ML estimates (not first-principles results)

Calculations on a Vac$_\text{S}$ center in ZnHgCd$_{2}$S$_{4}$ in I$\bar{4}$2m (in the growth regime where the defect forms most readily) with ML-r²SCAN with HSE06 band edges (remark: further charges may be stable) yield a defect formation energy E^f for a mid-gap Fermi level of 1.61 eV.

Calculations on interstitial P in BaTi5O11 in P21/c with an ML model of the study of a defect (r²SCAN, against HSE06's band edges) (remark: further charges may be stable) yield an E$_{form}$ (mid-gap Fermi level, growth conditions favoring the defect) of -2.72 eV.

Calculations on a Cl$_\text{O}$ center in Ta$_{2}$CaO$_{4}$ in Pbcm (in the growth regime where the defect forms most readily) with ML-r²SCAN with HSE06 band edges (remark: further charges may be stable) yield a defect formation energy E^f for a mid-gap Fermi level of 2.84 eV.

With ML-r²SCAN with HSE06 band edges, we obtain for a Vac$_\text{O}$ center in mullite-type Fe$_{4}$Bi$_{2}$O$_{9}$ (in the growth regime where the defect forms most readily) (remark: further charges may be stable) a defect formation energy E^f for a mid-gap Fermi level of 1.07 eV.

Calculations on a N$_\text{i}$ center in WGd$_{6}$O$_{12}$ in R$\bar{3}$ with an ML model of the study of a defect (r²SCAN, against HSE06's band edges) (remark: further charges may be stable) yield an E$_{form}$ (mid-gap Fermi level, growth conditions favoring the defect) of 4.40 eV.

With an ML model of the study of a defect (r²SCAN+rVV10, against HSE06's band edges), we obtain for Sn on Se's site in HgSe in P3221 (remark: further charges may be stable) an E$_{form}$ (mid-gap Fermi level, growth conditions favoring the defect) of 1.64 eV.

Calculations on a F$_\text{S}$ center in SiS$_{2}$ (silicon disulfide) in Ibam (in the growth regime where the defect forms most readily) with ML-r²SCAN+rVV10 with HSE06 band edges (remark: further charges may be stable) yield a defect formation energy E^f for a mid-gap Fermi level of 1.93 eV.

Calculations on Eu on Ca's site in CaH2 in Pnma (in the growth that favours it most) with ML-r²SCAN with HSE06 band edges (remark: further charges may be stable) yield a defect formation energy E^f for a mid-gap Fermi level of 0.29 eV.

Calculations on a H$_\text{i}$ center in ZnCu$_{2}$SiTe$_{3}$S in Cm (in the growth regime where the defect forms most readily) with ML-r²SCAN with HSE06 band edges (remark: further charges may be stable) yield a defect formation energy E^f for a mid-gap Fermi level of 1.54 eV.

With ML-r²SCAN with HSE06 band edges, we obtain for an Al$_\text{Ti}$ center in K$_{2}$TiO$_{3}$ (potassium metatitanate) in Cmcm (in the growth regime where the defect forms most readily) (remark: further charges may be stable) a defect formation energy E^f for a mid-gap Fermi level of 0.49 eV.

Calculations on a Sc$_\text{Hf}$ center in HfSn$_{3}$O$_{5}$ in P2$_{1}$ with an ML model of the study of a defect (r²SCAN, against HSE06's band edges) (remark: further charges may be stable) yield an E$_{form}$ (mid-gap Fermi level, growth conditions favoring the defect) of 0.12 eV.

With ML-r²SCAN+rVV10 with HSE06 band edges, we obtain for a Vac$_\text{S}$ center in SnCdLi$_{2}$S$_{4}$ in I$\bar{4}$2m (in the growth regime where the defect forms most readily) (remark: further charges may be stable) a defect formation energy E^f for a mid-gap Fermi level of 1.38 eV.

Calculations on N on O's site in Ga4SiO8 in C2/m (in the growth that favours it most) with ML-r²SCAN with HSE06 band edges (remark: further charges may be stable) yield a defect formation energy E^f for a mid-gap Fermi level of 2.19 eV.

With an ML model of the study of a defect (r²SCAN+rVV10, against HSE06's band edges), we obtain for a Vac$_\text{S}$ center in ZrTl$_{2}$S$_{3}$ in P2$_{1}$/m (remark: further charges may be stable) an E$_{form}$ (mid-gap Fermi level, growth conditions favoring the defect) of 1.11 eV.

With ML-r²SCAN with HSE06 band edges, we obtain for a Vac$_\text{Si}$ center in orthorhombic antiperovskite Sr$_{3}$SiO (in the growth regime where the defect forms most readily) (remark: further charges may be stable) a defect formation energy E^f for a mid-gap Fermi level of 0.86 eV.

With ML-r²SCAN with HSE06 band edges, we obtain for a F$_\text{O}$ center in ordered Ga$_{1.5}$Al$_{0.5}$O$_{3}$ in P$\bar{1}$ (in the growth regime where the defect forms most readily) (remark: further charges may be stable) a defect formation energy E^f for a mid-gap Fermi level of -0.45 eV.

Calculations on a H$_\text{i}$ center in NbO$_{2}$Cl (niobium dioxide chloride) in P4/n (in the growth regime where the defect forms most readily) with ML-r²SCAN with HSE06 band edges (remark: further charges may be stable) yield a defect formation energy E^f for a mid-gap Fermi level of -0.36 eV.

With an ML model of the study of a defect (r²SCAN, against HSE06's band edges), we obtain for a H$_\text{i}$ center in BeZnO$_{2}$ in Pna2$_{1}$ (remark: further charges may be stable) an E$_{form}$ (mid-gap Fermi level, growth conditions favoring the defect) of 1.34 eV.

With ML-r²SCAN+rVV10 with HSE06 band edges, we obtain for an In$_\text{Cd}$ center in CdTe (cadmium telluride) in P6$_{3}$mc (in the growth regime where the defect forms most readily) (remark: further charges may be stable) a defect formation energy E^f for a mid-gap Fermi level of 0.00 eV.

Calculations on an Al$_\text{Si}$ center in RuSi (ruthenium monosilicide) in P2$_{1}$3 (in the growth regime where the defect forms most readily) with ML-r²SCAN with HSE06 band edges (remark: further charges may be stable) yield a defect formation energy E^f for a mid-gap Fermi level of 0.40 eV.

With ML-r²SCAN with HSE06 band edges, we obtain for an Al$_\text{Mg}$ center in MgSe (magnesium selenide) in Fm$\bar{3}$m (in the growth regime where the defect forms most readily) (remark: further charges may be stable) a defect formation energy E^f for a mid-gap Fermi level of 0.16 eV.

Calculations on La on Sr's site in Sr2Si in Pnma (in the growth that favours it most) with ML-r²SCAN with HSE06 band edges (remark: further charges may be stable) yield a defect formation energy E^f for a mid-gap Fermi level of -0.12 eV.

Calculations on a Bi$_\text{Pb}$ center in Mg$_{38}$PbO$_{39}$ in I4/m with an ML model of the study of a defect (r²SCAN, against HSE06's band edges) (remark: further charges may be stable) yield an E$_{form}$ (mid-gap Fermi level, growth conditions favoring the defect) of 1.65 eV.

Calculations on P on Se's site in Er2MgSe4 in Fd-3m (in the growth that favours it most) with ML-r²SCAN+rVV10 with HSE06 band edges (remark: further charges may be stable) yield a defect formation energy E^f for a mid-gap Fermi level of 1.55 eV.